Estimated by a model fitted to DFT

| compound | method | work of separation W$_{sep}$ [J/m^2] |
|---|---|---|
| rhombohedral Zr$_{3}$O(10$\bar{1}$1)/fcc Pd(100) stack | ML-r2SCAN+rVV10 | 4.75 |